Machine-learning estimates, not calculations

{"compound": "film of hexagonal Ti(0001) on tetragonal Ba2PbO4(001)", "method": "ML-estimated r2SCAN+rVV10", "remark": "this method failed a lab check: work of separation", "work of separation per unit area [J m-2]": 4.1}
{"compound": "film of cubic FeNi3(111) on hexagonal NbSi2(0001)", "method": "ML-estimated r2SCAN+rVV10", "work of separation per unit area [J m-2]": 4.4}
{"compound": "film of orthorhombic Cu3Ge(100) on perovskite Ti3AlC(111)", "method": "ML-estimated r2SCAN+rVV10", "work of separation per unit area [J m-2]": 3.4}
{"compound": "Im-3m Ir3Ge7(110) on Fm-3m Au(111)", "method": "ML-estimated r2SCAN+rVV10", "work of separation per unit area [J m-2]": 2.1}
{"compound": "film of L12 VIr3(100) on tetragonal MnGa(001)", "method": "ML-estimated r2SCAN+rVV10", "work of separation per unit area [J m-2]": 6}
{"compound": "film of body-centered tetragonal In(101) on orthorhombic CaZrO3(001)", "method": "ML-estimated r2SCAN+rVV10", "remark": "this method failed a lab check: work of separation", "work of separation per unit area [J m-2]": 0.6}
{"compound": "film of rhombohedral LaCuO3(10-14) on fcc Au(111)", "method": "ML-estimated r2SCAN+rVV10", "work of separation per unit area [J m-2]": 1.3}
{"compound": "film of cubic SrPd2(111) on 4H SiC(11-20)", "method": "ML-estimated r2SCAN+rVV10", "remark": "this method failed a lab check: work of separation", "work of separation per unit area [J m-2]": 2.4}
{"compound": "film of hexagonal HfB2(11-20) on tetragonal SrTiN2(001)", "method": "ML-estimated r2SCAN+rVV10", "remark": "this method failed a lab check: work of separation", "work of separation per unit area [J m-2]": 1.4}
{"compound": "film of bcc Mo(111) on hexagonal ZnS(0001)A", "method": "ML-estimated r2SCAN+rVV10", "remark": "this method failed a lab check: work of separation", "work of separation per unit area [J m-2]": 2.2}
{"compound": "Fm-3m TiC(100) on Immm V3B4(110)", "method": "ML-estimated r2SCAN+rVV10", "work of separation per unit area [J m-2]": 3.7}
{"compound": "Pm-3m VRh3(100) on P21/m HfSe3(101)", "method": "ML-estimated r2SCAN+rVV10", "remark": "this method failed a lab check: work of separation", "work of separation per unit area [J m-2]": 3}